# Predictions of a model fitted to DFT for possibly hypothetical materials (not calculations)

Within ML-r2SCAN+rVV10, monolayer PdSe2 on PdTe2 is found to have a Wad (unrelaxed) of 0.30 J m-2. non-crystalline 89SiO2-11TiO2 (mol%) was studied in ML-r2SCAN (remark: a learned potential made the glass), where its predicted Eg (with band tails) equals 4.07 eV. Within an ML model of the study of a defect (r2SCAN, against HSE06's band edges), interstitial H in Cs2Te5 (C2/m) (remark: further charges may be stable) is found to have a defect formation energy at mid-gap under the most favorable growth conditions of 1.46 eV. Mg2SnSe3 (Immm, #71) was studied in ML-HSE06, where its high-frequency dielectric constant equals 10.5. Within ML-HSE06, non-crystalline Ga0.57Sr0.24Al0.19O1.091N0.193 (remark: a learned potential made the glass) is found to have a predicted Eg (with band tails) of 3.68 eV. YIr on diamond(001) was studied in ML-r2SCAN, where its energy per unit interface area equals 3.23 J m-2. HgZn7Te8 (F-43m, #216) was studied in ML-r2SCAN+rVV10, where its average LTC at 300 K excluding isotope scattering, from r2SCAN Boltzmann transport calculations equals 4.7 W/m-K. La2Rh4SnGe3 (P-4m2, #115) was studied in ML-r2SCAN, where its shear modulus μ equals 42.8 GPa.